amorphous HfSiO4–BaNb interface by ML-r2SCAN meta-GGA (remark: a learned potential made the glass; this method failed a lab check) -> EWF 3.60 eV
amorphous ZrO2–crystalline Ti3ScN4 interface by ML-r2SCAN meta-GGA (remark: a learned potential made the glass; this method failed a lab check) -> EWF 3.63 eV
amorphous Al2O3–crystalline CuZn interface, with 7 O/nm² at the interface by ML-r2SCAN meta-GGA (remark: a learned potential made the glass; this method failed a lab check) -> EWF 5.26 eV
amorphous ZrO2–crystalline NbCu interface by ML-r2SCAN meta-GGA (remark: a learned potential made the glass; this method failed a lab check) -> EWF 3.77 eV
amorphous SiO2–BeAl interface by ML-r2SCAN meta-GGA (remark: a learned potential made the glass; this method failed a lab check) -> EWF 3.85 eV
amorphous Al2O3–CoMn interface, with 2 O/nm² at the interface by ML-r2SCAN meta-GGA (remark: a learned potential made the glass; this method failed a lab check) -> EWF 4.61 eV
amorphous Al2O3–Cr3Rh interface by ML-r2SCAN meta-GGA (remark: a learned potential made the glass; this method failed a lab check) -> EWF 4.30 eV
GaSi on amorphous HfO2 with 7 O/nm² between them by ML-r2SCAN meta-GGA (remark: a learned potential made the glass; this method failed a lab check) -> EWF 4.03 eV